Machine-learning estimates for materials that may not exist (not simulated directly)

Compound & Space group & System & Functional & Remark & Result \\
\hline
Ni with Os in solid solution (850 K) & - & - & ML-r2SCAN & - & free energy of grain boundary segregation -0.2 eV \\
CuNi$_{3}$Si$_{4}$ & P2$_{1}$/m, monoclinic & (012) slab & ML-RPBE & - & DFT-RPBE adsorption energy E$_{ads}$ of N 0.1 eV \\
BeO$_{4}$Rb$_{2}$Si & F$\bar{4}$3m, cubic & - & ML-r2SCAN & - & bulk elastic modulus 105 GPa \\
Ni$_{2}$Ga$_{3}$ contact on 3C-SiC(001) & - & - & ML-r2SCAN with HSE06 band edges & this method failed a lab check & electron barrier height 0.7 eV \\
amorphous Ni63Cu15Al15Ca7 & - & - & ML-r2SCAN & a learned potential made the glass; the modulus is about 15% above a fully relaxed glass's & Young's modulus (Y) 98 GPa \\
Ga(010) on HfSiO4(100) (zircon structure) & - & - & ML-r2SCAN+rVV10 & this method failed a lab check & ideal work of separation 0.7 J m-2 \\
amorphous Sb54Ge13Se33 & - & - & ML-r2SCAN+rVV10 & a learned potential made the glass & formation energy per atom 0.0 eV atom⁻¹ \\
V$_{5}$Si$_{3}$ contact on AlP(110) & - & - & ML-r2SCAN & - & interfacial energy 1.7 J m-2 \\